Rough figures, taken from calculations and perturbed at random

approximate hybrid DFT (HSE06) run on TiO2 (space group P42/mnm), Cu migration by the interstitial mechanism, rutile, charge +1 finished: migration energy (Em) parallel to [0 0 1] = 0.17 eV
approximate hybrid DFT (HSE06) run on BN (space group P63/mmc), Br migration by the interstitial mechanism, hexagonal, charge +1 finished: migration barrier in the (0 0 1) plane = 0.27 eV
approximate DFT (r2SCAN) run on rutile tin dioxide (space group No. 136), migration of the F_O–v_O pair, 1+ charge state (remark: The lowest form has the vacancy as far from the guest as the definition allows, so they may repel, and be kept together only by the definition; In r2SCAN, at the highest saddle, a mostly filled level lies 0.13 eV above the host's conduction edge, so with that method's gap the defect may not hold this charge there) finished: 3D migration barrier = 2.65 eV
approximate DFT (r2SCAN) run on bixbyite yttria (space group No. 206), Ti diffusing interstitially, 4+ charge state (remark: r2SCAN's barrier changed by -0.51 eV from the smaller supercell to the larger, so it may not be converged in the cell's size) finished: 3D migration barrier = 1.85 eV